Machine-learning estimates, not calculations

surrogate r2SCAN+rVV10 run on Ta (110) in contact with WB (110) (α-MoB type) (remark: this method has passed no lab check, and failed one on pairs that react) finished: separation work = 4.97 J/m²
surrogate r2SCAN+rVV10 run on InP (100) on AgBr (100) finished: ideal work of separation (W_sep) = 0.97 J/m²
surrogate r2SCAN+rVV10 run on YB4 (100) on NbAu2 (10-10) finished: ideal work of separation (W_sep) = 3.36 J/m²
surrogate r2SCAN+rVV10 run on Cmcm BaPd(010) on P3112 V6C5(0001) finished: ideal work of separation (W_sep) = 1.85 J/m²